Surrogate-model predictions

According to ML-predicted r²SCAN+rVV10, R-3m Bi4Se3(0001) on R-3c Al2O3(0001) (remark: this method failed a lab check: work of separation) has a work of separation of 0.5 J/m².

At the ML-predicted r²SCAN+rVV10 level, ZnGeO$_{3}$(0001) (R-3) grown on MoS$_{2}$(0001) (R3m) shows a work of separation of 0.5 J/m².

At the ML-predicted r²SCAN+rVV10 level, P42/mnm TaO2(110) on Fd-3m C(110) (remark: this method failed a lab check: work of separation) shows a work of separation of 2.3 J/m².

At the ML-predicted r²SCAN+rVV10 level, Cu$_{3}$TaSe$_{4}$(100) (P-43m) grown on CaS(100) (Fm-3m) shows a work of separation of 0.8 J/m².

According to ML-predicted r²SCAN+rVV10, Ta$_{5}$N$_{6}$(0001) (P6$_{3}$/mcm) grown on SrAgP(0001) (P6$_{3}$/mmc) (remark: this method failed a lab check: work of separation) has a work of separation of 2.4 J/m².

According to ML-predicted r²SCAN+rVV10, Hf$_{2}$S(10-10) (P6$_{3}$/mmc) grown on LaInO$_{3}$(110) (Pnma) (remark: this method failed a lab check: work of separation) has a work of separation of 2.1 J/m².

At the ML-predicted r²SCAN+rVV10 level, Nb$_{3}$Sn(111) (Pm-3n) grown on HfO$_{2}$(101) (P4$_{2}$/nmc) (remark: this method failed a lab check: work of separation) shows a work of separation of 1.8 J/m².

According to ML-predicted r²SCAN+rVV10, NbC(110) (rock salt structure) with a Ni(001) overlayer (remark: this method has passed no lab check, and failed one on pairs that react) has a work of separation of 4.5 J/m².